At the ML-r2SCAN meta-GGA level, the (Ge_Pd + Pd_Ge) defect complex in SrPdGe (space group P2₁3) (charge: 0) shows a close anti-site pair energy of 1.62 eV.
At the ML-r²SCAN+rVV10 level, a Nb₂AlC (0001) [P6₃/mmc]/CuInSe₂ (110) [I4̄2d] stack (remark: this method failed a lab check) shows a work of separation (WoS) of 2.79 J/m^2.
At the ML-r²SCAN+rVV10 level, H₂BiOF₃ (space group P2₁/c) shows an effective hole mass of 1.71 m0.
According to ML-r2SCAN meta-GGA, a-Ti₀.₅₈Zr₀.₂₄Al₀.₁₁Hf₀.₀₇O₁.₉₅ (remark: a learned potential made the glass) has a static k value of 24.8.
At the ML-r2SCAN meta-GGA level, P₆₃Zn (space group Fmm2) shows a modulus of rigidity (G) of 22.0 GPa.
At the ML-r²SCAN+rVV10 level, monolayer h-BN on RuO2(110) shows an unrelaxed W_sep of 0.42 J/m^2.
At the ML-r²SCAN+rVV10 level, the Ru (101̄1)–single-layer α-In₂Se₃ (octahedral In down) interface shows an unrelaxed W_sep of 3.69 J/m^2.
According to ML-r²SCAN+rVV10, P₂₆H₂₈S₄O₁₀ (space group P1̄) has an electron band mass of 4.2 m0.